Task: estimate the ML-r2SCAN+rVV10 result for a tetragonal CuHfI3(101) slab (I4/mmm) (from the bulk band edges).
Answer: VBM depth below vacuum 4.74 eV

Task: estimate the ML-hybrid DFT (HSE06) result for a monoclinic Ba2Ga2SiO7(100) slab (P2_1) (from the bulk band edges).
Answer: VBM depth below vacuum 4.41 eV